About these data: all values are estimated by a machine-learned model of the named method and are neither calculated nor measured. Some random noise has been added.

Note on GeO2 (P3121) containing the La-on-Ge substitution and Sn occupying one Ge site as nearest neighbours: pair binding strength (energy by which the neutral pair lies below its separate neutral constituents) with ML-HSE06 is 0.28 eV.
The short answer is that the ML-r2SCAN segregation energy per atom (most stable interface position minus a position inside the semiconductor) for an interstitial Pt atom at the interface of ZrH (relaxed from COD 1540981) on Si(110) (remark: an idealized interface) is -2.8 eV.
ML-HSE06 | the nearest-neighbour configuration of a vacancy on the In sublattice and Ta substituting for Zn in crystalline InGaZnO4, with Ga and Zn ordered in rows | pairing energy (isolated neutral defects minus neutral pair, positive if bound) | about 5.2 eV
Going by ML-HSE06, the defect-pair binding energy (all species neutral, positive for attraction) for the first-neighbour pair formed by Ag occupying one Ga site and vanadium on the Ga sublattice in β-Ga2O3 should be 3.8 eV.
With the ML-r2SCAN functional, the work of adhesion (energy per area to part the interface into relaxed surfaces, leaving the impurity where the energy is lower) for the Sr(111)/anti-CdI2-type Ta2C(01-11) interface after the addition of an amount of Cr equivalent to 1.67 ML (remark: not checked against measurements) works out to 1.8 J/m2.
